Wherever a method is named below, the value is a machine-learned estimate of what it would give, not a calculation or measurement. Some random noise has been added.

In the ML-r2SCAN description of Li(110) on N-ended Ta2N(-12-11) (ε-Fe2N structure) with a sheet density of 9.8e14 H atoms per cm² trapped beneath the film (remark: not checked against measurements), the interfacial work of separation is 2.2 J/m2.
The work of separation (relaxed, with the impurity staying on whichever surface gives the lower energy) that ML-r2SCAN+rVV10 assigns to the interface between V(110) and LiTaO3(10-10) (lithium niobate structure) containing 12.1 B atoms per square nanometre (remark: this method failed a lab check: a work of adhesion's change between two substrates) is about 1.30 J/m².
Applied to an interface holding N at a coverage of 2.12 ML between Bi(0001) and Ta2C(01-12) (anti-CdI2 structure) (remark: not checked against measurements), ML-r2SCAN gives the relaxed separation work (lower of the values for leaving the impurity on the film or on the substrate) as 0.0 J/m2.
Evaluating the relaxed separation energy per unit area for the Ni(111)/bismite-type Bi2O3(-101) stack with 8.3 atoms/nm² of C between the layers (remark: this method failed a lab check: a work of adhesion's change between two substrates) with ML-r2SCAN+rVV10 gives about 1.0 J/m².
What does ML-r2SCAN+rVV10 give for the work of adhesion (energy per area to part the interface into relaxed surfaces, leaving the impurity where the energy is lower) of the RuAl(110)/Y-ended YB2(11-21) (aluminium diboride structure) interface with 13.2 H atoms per square nanometre (remark: this method has passed no lab check, and failed one on pairs that react)? 2.39 J/m2.
Result for the Sb(0001)/wurtzite-type AlN(11-20) interface with O impurities at 2.8e14 cm⁻² (remark: this method failed its lab check), ML-r2SCAN+rVV10 level, relaxed work of separation: 1.5 J/m².
We consider the Ir(111)-on-baddeleyite-type HfO2(111) interface carrying Cr at 0.27 monolayer coverage (remark: not checked against measurements), for which the ML-r2SCAN relaxed separation energy per unit area is 0.9 J/m2.
